Surrogate-model predictions

Crystal	Space group	Case	Functional	Result
ZrO2	P21/c	migration of interstitial Te, monoclinic, charge +6	estimated HSE06	energy barrier for diffusion (excluding formation) 2.61 eV
wurtzite ZnO	P63mc	interstitial N adjacent to the Li_i defect	estimated HSE06	pair binding energy at total charge +2 -0.19 eV